In place of calculations or measurements, all entries below give a machine-learned model's estimate of what the named method would yield. Some random noise has been added.

For the relaxed separation work of CuZn(110) on rhombohedral MoB2-type MoB2(01-12) with 11.1 atoms of S per square nanometre where the two meet (remark: this method has passed no lab check, and failed one on pairs that react), estimated r2SCAN+rVV10 yields 1.37 J/m².
The value we adopt for the estimated r2SCAN+rVV10 relaxed film-substrate work of separation of an overlayer of Ag(111) on corundum-type Al2O3(0001) with N at a dose of 3.7e14 cm^-2 at the buried interface (remark: this method failed a lab check: a work of adhesion's change between two substrates) is 0.7 J/m2.
System: Cu(111) on Pd2Si(0001) (Fe2P structure) with H at a dose of 9.7e14 cm^-2 between them (remark: this method has passed no lab check, and failed one on pairs that react); functional: estimated r2SCAN+rVV10; relaxed separation work (lower of the values for leaving the impurity on the film or on the substrate): 2.1 J/m².
Checked the estimated r2SCAN+rVV10 work of separation after relaxation for Ba(110) bonded to MgO(001) (rock salt structure) with N at an areal density of 4.7 nm^-2 in between (remark: this method failed a lab check: a work of adhesion's change between two substrates) and got about 0.28 J/m2.
For NaF(001) (rock salt structure) covered first with C at a dose of 1.1e15 cm^-2 and then with Au(001) (remark: not checked against measurements), the estimated r2SCAN relaxed work of separation (impurity left on the energetically preferred surface) is 0.0 J/m2.
What does estimated r2SCAN give for the separation energy per unit area (after relaxation, impurity kept on the side that minimizes the energy) of Al(111) deposited over C at 1/4 monolayer coverage on TiSi-ended Mn5Si3-type Ti5Si3(0001) (remark: not checked against measurements)? 2.5 J/m2.
For reference, the estimated r2SCAN+rVV10 work of separation for Ti-ended Mn5Si3-type Ti5Si3(10-11) coated with Ag(111), with 0.88 ML of H at the boundary (remark: this method has passed no lab check, and failed one on pairs that react) is about 1.4 J/m².
In the estimated r2SCAN description of the interface between Au(111) and tungsten carbide-type MoC(10-10) containing N at a coverage of 1.00 ML (remark: not checked against measurements), the relaxed interfacial work of separation is about 0.2 J/m².
In the estimated r2SCAN+rVV10 description of the Cu(111)/N-ended TaN(10-12) (tungsten carbide structure) boundary decorated with N impurities at 3.9e14 cm⁻² (remark: this method has passed no lab check, and failed one on pairs that react), the relaxed work of separation is 1.4 J/m².
In the estimated r2SCAN+rVV10 description of the Pt(001)/HfSiO4(100) (zircon structure) interface after the addition of Ti at a coverage of 1/2 ML (remark: this method failed a lab check: a work of adhesion's change between two substrates), the work of separation (relaxed separated slabs minus the joined interface, per unit area, with the impurity on its preferred side) is 1.9 J/m².
We consider an overlayer of In(101) on C-ended tungsten carbide-type WC(0001) with B impurities at 1.2e15 cm⁻² at the buried interface (remark: this method has passed no lab check, and failed one on pairs that react), for which the estimated r2SCAN+rVV10 relaxed separation work is 1.0 J/m².
The estimated r2SCAN number for the film-substrate work of separation (including relaxation, with the impurity remaining on the surface where it is more stable) of the Al(111)/MoSi2(001) (molybdenum disilicide structure) junction incorporating Cl at 1/3 monolayer coverage (remark: not checked against measurements) is 0.0 J/m².
Estimated r2SCAN puts the film-substrate work of separation (including relaxation, with the impurity remaining on the surface where it is more stable) for Ti(0001) on LaScO3(010) (orthorhombic perovskite structure) with S at a dose of 8.2e14 cm^-2 trapped beneath the film (remark: not checked against measurements) at 1.31 J/m2.
Based on estimated r2SCAN, the interfacial work of separation for the Rh(111)/SrHfO3(001) (orthorhombic perovskite structure) interface after the addition of 5.3e14 B atoms per square centimetre (remark: not checked against measurements) is estimated at 1.8 J/m².
We consider the Cu(001)/V-ended 211 MAX-type V2AlC(0001) stack with a sheet density of 1.4e15 F atoms per cm² between the layers (remark: this method has passed no lab check, and failed one on pairs that react), for which the estimated r2SCAN+rVV10 relaxed separation energy per unit area is about 0.32 J/m2.
The relaxed interfacial work of separation for Pb(001) bonded to NiSi(011) (MnP structure) with S at 0.31 monolayer coverage in between (remark: this method has passed no lab check, and failed one on pairs that react), according to estimated r2SCAN+rVV10, is 1.07 J/m².
Q: What is the estimated r2SCAN+rVV10 relaxed adhesion energy (work per area to split the interface, minimized over which surface keeps the impurity) for a layer of Nb(110) on a substrate of β-YF3-type YF3(010) with 3.6e14 atoms/cm² of S sandwiched between them (remark: this method failed a lab check: a work of adhesion's change between two substrates)? A: 0.5 J/m2.
